Surrogate-model predictions

| Formula | Method | Remark | Result |
|---|---|---|---|
| P63/mmc Co(10-11) on I4/mmm Ca4P2O(001) | ML-r²SCAN+rVV10 | this method failed a lab check: work of separation | work of separation per unit area 1.8 J m-2 |
| rhombohedral MoS2 (0001) with a Si (100) overlayer | ML-r²SCAN+rVV10 | - | work of separation per unit area 0.6 J m-2 |
| Li (100) with a Nb6C5 (11-1) overlayer | ML-r²SCAN+rVV10 | - | work of separation per unit area 2.5 J m-2 |
| Ru-terminated RuSi (111) (caesium chloride structure) with a Bi (0001) overlayer | ML-r²SCAN+rVV10 | this method has passed no lab check, and failed one on pairs that react | interface separation energy 1.9 J m-2 |
| Co2FeAl (110) with a LaPb3 (110) overlayer | ML-r²SCAN+rVV10 | - | work of separation per unit area 2.2 J m-2 |
| P21/m HfSe3(001) on Cmcm BaPdS2(110) | ML-r²SCAN+rVV10 | - | work of separation per unit area 0.4 J m-2 |
| I-4 Zr3Te(100) on Fm-3m YSe(100) | ML-r²SCAN+rVV10 | - | work of separation per unit area 1.7 J m-2 |
| ZnGa2Se4 (001) with a SrPd2 (100) overlayer | ML-r²SCAN+rVV10 | this method failed a lab check: work of separation | work of separation per unit area 2.5 J m-2 |